Estimates from a network trained on simulations for real and hypothetical materials.

When C2/c Y2MoO6(010) on P3121 Se(10-10) is calculated with ML-r2SCAN+rVV10 with HSE06 band edges, the band offset VBM(Y2MoO6) − VBM(Se) is -2.13 eV.
We ran ML-r2SCAN+rVV10 with HSE06 band edges on In2O3(110) (bixbyite type) covered by RuAl(110) and found that its Schottky barrier to the conduction band is -0.36 eV.
We ran ML-r²SCAN on AsP2PtS5Y10 in P-1 (remark: without LO-TO splitting) and found that its highest optical phonon frequency at Γ is 301 1/cm.
When amorphous Nb2O5-doped TiO2 (7.5 mol% Nb2O5) is calculated with ML-r2SCAN+rVV10 (remark: a learned potential made the glass), the elastic modulus is 116 GPa.
When the TaNiTe3 bilayer is calculated with ML-r2SCAN+rVV10 (remark: this method failed a lab check), the work of adhesion is 0.351 J/m^2.
When B12ClH9Li4Pt in Cmm2 is calculated with ML-HSE06, the estimated E_gap is 3.20 eV.
We ran ML-HSE06 on O4ScSrY in P-62m and found that its estimated E_gap is 4.63 eV.
We ran ML-r²SCAN on CaGa2MgPd2 in P-3m1 and found that its estimated E_gap is 0.00 eV.
We ran ML-r²SCAN on Ca in Pd at 450 K and found that its ΔG_seg at grain boundaries is -0.63 eV.
We ran ML-r2SCAN+rVV10 with HSE06 band edges on BN(110) (zinc blende type) covered by La(111) and found that its Schottky barrier to the conduction band is 2.70 eV.
We ran ML-r2SCAN+rVV10 with HSE06 band edges on CoAl(111) on an InGaP2(100) [zincblende (110)] substrate (remark: this method failed a lab check) and found that its Schottky barrier to the conduction band is 0.81 eV.
When a N substitutional on Te (N_Te) in Cu2S3SiTeZn in Cm is calculated with ML-DD-RSH-CAM (remark: further charges may be stable), the ε(−1/0) − E_v is 0.23 eV.
We ran ML-r²SCAN on a neutral N vacancy (Vac_N) in CGa4N3V8 in P-3m1 (μ_N at the N-rich limit) and found that its formation enthalpy is 2.75 eV.
When a (110)-oriented LuMnPb surface in F-43m is calculated with ML-RPBE, the adsorption energy of atomic carbon at the GGA-RPBE level is 2.08 eV.
We ran ML-r²SCAN on Ni72Zr21Cu7 glass (remark: a learned potential made the glass; the modulus is about 15% above a fully relaxed glass's) and found that its elastic modulus is 116 GPa.
We ran ML-r²SCAN on Ag3CrPd2S18 in Amm2 and found that its compression modulus is 31.5 GPa.
We ran ML-r2SCAN+rVV10 on a (10-11)-oriented As3SbSe6 surface in P-31m and found that its γ_surf is 0.27 J/m^2.
We ran ML-r2SCAN+rVV10 on Bi8In7Yb in F-43m and found that its G-modulus is 12.9 GPa.
When a (100)-oriented C8H24Cl4N2Pd surface in P4_2/mnm is calculated with ML-r2SCAN+rVV10, the γ_surf is 0.14 J/m^2.
When F4Re in I4/mmm is calculated with ML-r²SCAN, the high-frequency dielectric constant is 3.19.
When Be5TiN4 in P63/mmc is calculated with ML-r2SCAN+rVV10 (remark: without LO-TO splitting), the highest optical phonon frequency at Γ is 957 1/cm.
We ran ML-r²SCAN on a (010)-oriented Cu4HfPt2Ti surface in Cm and found that its γ_surf is 1.93 J/m^2.
When BaTa2O6 in P63/mcm is calculated with ML-r²SCAN, the high-frequency dielectric constant is 3.62.
We ran ML-r2SCAN+rVV10 with HSE06 band edges on the MoTe2 monolayer/Ti2CCl2 interface (remark: this method failed a lab check) and found that its Schottky barrier to the conduction band is 0.96 eV.
When a (201)-oriented BF5Mg surface in Pnma is calculated with ML-r2SCAN+U+rVV10, the γ_surf is 0.51 J/m^2.
When Fm-3m Al(111) on R-3m RbLuSe2(0001) is calculated with ML-r2SCAN+rVV10 with HSE06 band edges (remark: this method failed a lab check), the Schottky barrier to the conduction band is 2.67 eV.
We ran ML-RPBE on a (10-1)-oriented AsIr2O5 surface in P2_1/c and found that its adsorption energy of atomic hydrogen at the GGA-RPBE level is -0.60 eV.
When a V2GaC(10-10)/LiBr(100) stack is calculated with ML-r2SCAN+rVV10 (remark: this method failed a lab check), the interfacial work of separation is 0.29 J/m^2.
We ran ML-r²SCAN on BHgPtS2 in P2_1/c and found that its conduction-band effective mass is 0.41 m_0.
We ran ML-r²SCAN on a La3Ir gate electrode on ZrO2 (remark: a learned potential made the glass) and found that its W_sep (unrelaxed) is 3.51 J/m^2.
We ran ML-r²SCAN on O2RbSc in P6_3/mmc and found that its hole effective mass m_h* is 2.51 m_0.
When amorphous La0.43Si0.31Sn0.26O0.71N0.71 is calculated with ML-r2SCAN+rVV10 (remark: a learned potential made the glass), the elastic modulus is 94 GPa.